Neural-network predictions for possibly hypothetical materials (not first-principles results):

Task: estimate the ML-r²SCAN result for crystalline Mo3YN4 on amorphous ZrO2 (remark: a learned potential made the glass).
Answer: unrelaxed work of separation 2.50 J/m²

Task: estimate the ML-r2SCAN+rVV10 result for amorphous Ge11Si6As3Se80 (remark: a learned potential made the glass).
Answer: formation energy -0.11 eV/atom

Q: What does ML-HSE06 give for Al<sub>2</sub>Cr<sub>4</sub>O<sub>9</sub> (space group P-1, triclinic)?
A: The predicted band gap is 4.36 eV.

Task: estimate the ML-r²SCAN result for a-Ga<sub>2</sub>O<sub>3</sub>-Sc<sub>2</sub>O<sub>3</sub>-La<sub>2</sub>O<sub>3</sub> (25 mol% Sc<sub>2</sub>O<sub>3</sub> and 14 mol% La<sub>2</sub>O<sub>3</sub>, balance Ga<sub>2</sub>O<sub>3</sub>) (remark: a learned potential made the glass).
Answer: predicted gap with tail states 3.62 eV

Task: estimate the ML-r²SCAN result for the interchange of one Cu atom and one Sn atom in Zr<sub>2</sub>Cu<sub>2</sub>Sn (space group P4<sub>2</sub>/mnm, tetragonal) (charge: 0).
Answer: energy to exchange two nearby atoms 1.87 eV

Task: estimate the ML-r²SCAN result for SiAu<sub>3</sub> (space group Pm-3m, cubic).
Answer: shear modulus 20.1 GPa

Task: estimate the ML-HSE06 result for PtSnO<sub>4</sub>(CO<sub>2</sub>) (space group P2<sub>1</sub>/c, monoclinic).
Answer: predicted band gap 2.71 eV

Task: estimate the ML-r2SCAN+rVV10 result for MgGa<sub>3</sub>Ge<sub>2</sub>Te<sub>2</sub> (space group C2, monoclinic).
Answer: energy of formation -0.26 eV per atom

Q: What does ML-r²SCAN give for VMo on a-SiO<sub>2</sub> (remark: a learned potential made the glass; this method failed a lab check)?
A: The effective work function is 3.97 eV.

Task: estimate the ML-r2SCAN+rVV10 result for Pbam Ca2SnO4(111) on I4/mmm Sr2TiO4(001) (remark: this method failed a lab check).
Answer: work of separation 1.09 J/m²

Task: estimate the ML-r2SCAN+rVV10 with HSE06 band edges result for copper on the aluminum site (CuAl) in AgAl<sub>3</sub>As<sub>2</sub>Te<sub>2</sub> (space group P-4m2, tetragonal) (in the growth environment that most promotes this defect) (remark: further charges may be stable).
Answer: formation energy with Fermi level in mid gap 0.32 eV

Task: estimate the ML-r²SCAN result for a-Se<sub>36</sub>Ti<sub>33</sub>Ge<sub>31</sub> (remark: a learned potential made the glass).
Answer: static dielectric constant 20.7

Q: What does ML-RPBE give for a Mg<sub>2</sub>GaCr<sub>3</sub>S<sub>8</sub>(0001) slab (space group R-3m, rhombohedral)?
A: The adsorption energy of H by RPBE is -0.13 eV.

Task: estimate the ML-r²SCAN result for Ba<sub>4</sub>ZrSnGe<sub>2</sub>O<sub>12</sub> (space group P3<sub>2</sub>21, trigonal).
Answer: shear modulus 72 GPa

Q: What does ML-HSE06+SOC give for the interface of Cd<sub>0.75</sub>Mg<sub>0.25</sub>S<sub>0.6875</sub>Te<sub>0.3125</sub> with Al<sub>0.125</sub>Ga<sub>0.875</sub>Sb on In<sub>0.3125</sub>Ga<sub>0.6875</sub>Sb(001) (remark: this method failed a lab check)?
A: The hole barrier from the first layer into the second is -1.26 eV.

Task: estimate the ML-r²SCAN result for crystalline AgMo on amorphous HfO2 with 7 O/nm² between them (remark: a learned potential made the glass).
Answer: unrelaxed work of separation 2.52 J/m²